Surrogate-model predictions

compound & functional & work per unit area to separate the interface into two free surfaces [J m⁻²] \\
\hline
nickel(II) sulfide (11-20) on Zr3O(0001) & estimated r²SCAN+rVV10 & 3.82 \\